| Compound | Symmetry | System | Functional | Remark | Result |
|---|---|---|---|---|---|
| LiZn₂AlS₄ | Pc, No. 7 | - | ML-r2SCANh | - | predicted band gap 4.37 eV |
| CsUPuO₆ | Imma, No. 74 | - | ML-r2SCAN meta-GGA | - | ion-clamped dielectric constant 4.74 |
| LiTiTe2 | R-3m | (0001) surface | ML-r2SCAN meta-GGA | - | work function φ 2.70 eV |
| KThSe₂F | P2₁/m, No. 11 | F vacancy diffusion, ion charge: -1, path: the easiest | ML-r2SCAN+rVV10 on a learned potential's paths | - | diffusion energy barrier 0.93 eV |
| Tl₂MgSnTe₄ | P4/nbm, No. 125 | - | ML-HSE06 hybrid DFT | - | predicted band gap 0.73 eV |
| HfAl₃ (hafnium trialuminide) | I4/mmm, No. 139 | (112) facet | ML-r2SCAN meta-GGA | - | work function φ 4.17 eV |
| RbIO₃ (112̄0) contacted by MgAg (100) | - | - | ML-r2SCAN+rVV10 with HSE06 band edges | this method failed a lab check | barrier height ΦBn 0.86 eV |
| NbSe₂ contact to 1L PdSe₂ | - | - | ML-r2SCAN+rVV10 | - | ideal work of separation (unrelaxed) 0.30 J/m2 |
| BaHf₀.₅Ti₀.₅O₃/Sr₀.₅Pb₀.₅HfO₃ interface grown on GdScO₃(001) | - | - | an ML model of a dielectric-dependent hybrid + SOC | this method failed a lab check | conduction band offset (Sr₀.₅Pb₀.₅HfO₃ relative to BaHf₀.₅Ti₀.₅O₃) 0.62 eV |
| CdSbAsO₆ | P3̄1c, No. 163 | Cd self-interstitial | ML-r2SCAN with HSE06 band edges | further charges may be stable | charge-state transition level (0/+) referenced to the VBM 3.55 eV |
| LiZrIrGe | F4̄3m, No. 216 | - | ML-r2SCAN meta-GGA | - | conduction-band effective mass 1.34 m0 |
| CaHf₈TiNbN₁₂ | P4/mmm, No. 123 | - | ML-HSE06 hybrid DFT | - | predicted band gap 0.00 eV |
| SrSnO3 | I4/mcm | Nd on Sr's site | ML-HSE06 hybrid DFT | further charges may be stable; 4f levels left out | charge-state transition level (0/+) referenced to the VBM 3.50 eV |
| Tb₃O₂(TeO₃)₂Cl | Pnma, No. 62 | - | ML-r2SCAN meta-GGA | - | conduction-band effective mass 1.87 m0 |
| B11H12Cl4CuN2 | C2/c | - | ML-r2SCAN+rVV10 | - | hole mass 14.0 m0 |
| K₄Ni₂OsTaO₆F₆ | I4/mmm, No. 139 | - | ML-r2SCAN+U+rVV10 | - | formation energy per atom -2.45 eV atom⁻¹ |
| Cu5Al3 | Cmmm | - | ML-r2SCAN meta-GGA | - | predicted band gap 0.00 eV |
| Sr₂ZrF₈ | C2/m, No. 12 | (201) facet, from the bulk band edges | ML-HSE06 hybrid DFT | - | ionisation energy 10.12 eV |
| LaAuMgS3 | Cmcm | - | ML-r2SCAN meta-GGA | - | r2SCAN electronic dielectric constant 7.08 |
| Th₄MnCd₂Al | P4/mmm, No. 123 | (201) facet | ML-r2SCAN meta-GGA | - | work function φ 3.43 eV |
| ordered MgSnAs₀.₅P₁.₅ | C2, No. 5 | - | ML-r2SCAN and r2SCAN+rVV10 | - | total (electronic + ionic) dielectric constant 10.9 |
| Ba₀.₅Pb₀.₅ZrO₃/BaZrTe₃ interface grown on Ba₀.₅Pb₀.₅SnO₃(001) | - | - | an ML model of a dielectric-dependent hybrid + SOC | this method failed a lab check | valence band offset (Ba₀.₅Pb₀.₅ZrO₃ relative to BaZrTe₃) 0.11 eV |
| Zn4Se3Te | R3m | Al on Zn's site, in the growth that favours it most | ML-r2SCAN with HSE06 band edges | further charges may be stable | formation energy (EF = Eg/2) 0.07 eV |
| amorphous P9Ta15Te64Se12 | - | - | ML-r2SCAN meta-GGA | a learned potential made the glass | εs 26.3 |
| CaMoO₄ (112)/Cd (0001) interface | - | - | ML-r2SCAN+rVV10 | this method failed a lab check | separation work 0.41 J/m2 |
| C₁₈H₃₂NbN₂O₈P₂ | P1̄, No. 2 | - | ML-r2SCAN+rVV10 | - | bulk modulus K 15.2 GPa |
| SmMg3NiBiSb2 | P4/nmm | - | ML-r2SCAN meta-GGA | - | formation energy per atom -0.62 eV atom⁻¹ |
| glassy Ge₀.₃₄Si₀.₀₅Se₀.₂₃S₀.₃₈ | - | - | ML-r2SCAN+D3 | a learned potential made the glass | ΔEf -0.27 eV atom⁻¹ |
| MgAuZn2 | I4/mmm | (112) surface | ML-r2SCAN meta-GGA | - | CH₃ adsorption energy (r2SCAN) 0.80 eV |
| Ti₂C (110) on top of MgO (100) | - | - | ML-r2SCAN+rVV10 | this method failed a lab check | ideal work of separation (W_sep) 1.45 J/m2 |
| Al0.75Ga0.25As/InAs0.3125P0.6875 on GaAs0.125Sb0.875(001) | - | - | ML-HSE06 + SOC | this method failed a lab check | valence band offset (Al₀.₇₅Ga₀.₂₅As relative to InAs₀.₃₁₂₅P₀.₆₈₇₅) 0.12 eV |
| ordered Hf₁.₅Zr₀.₅Po | C2/m, No. 12 | (201̄) facet | ML-r2SCAN meta-GGA | - | surface energy 0.55 J/m2 |